ML-r2SCAN+rVV10 gives ordered K<sub>1.5</sub>Rb<sub>3</sub>Li<sub>1.5</sub>SnI<sub>8</sub> (C2/m) a m<sub>e</sub>* of 0.94 m₀.

ML-r2SCAN+rVV10 with HSE06 band edges gives the Ti(10-11)–monolayer GaS interface (remark: this method failed a lab check) an electron barrier height of 1.70 eV.

ML-r2SCAN+rVV10 with HSE06 band edges gives tetragonal OsAl<sub>2</sub>(101) on a monoclinic Ga<sub>2</sub>O<sub>3</sub>(100) substrate a hole barrier from OsAl<sub>2</sub> into Ga<sub>2</sub>O<sub>3</sub> of 3.99 eV.

ML-HSE gives Ag<sub>3</sub>S<sub>10</sub>Sc<sub>4</sub>Ta (P-3) an estimated band gap E<sub>g</sub> of 1.49 eV.

ML-r2SCAN+rVV10 predicts that the (001) surface of AgRbS<sub>2</sub>SnTe (Pnma) has a valence band maximum below the vacuum level of 4.72 eV.

ML-r2SCAN+rVV10 gives As<sub>3</sub>Bi<sub>2</sub>Na<sub>3</sub>Te<sub>4</sub> (R3m) a modulus of rigidity of 16.2 GPa.

ML-HSE gives Ba<sub>3</sub>Te<sub>5</sub>Zr (I4/mcm) an estimated band gap E<sub>g</sub> of 1.19 eV.

ML-r²SCAN predicts that K<sub>2</sub>Lu<sub>4</sub>Na<sub>2</sub>Nb<sub>2</sub>O<sub>13</sub> (P6<sub>3</sub>/mmc) has an effective hole mass of 2.43 m₀.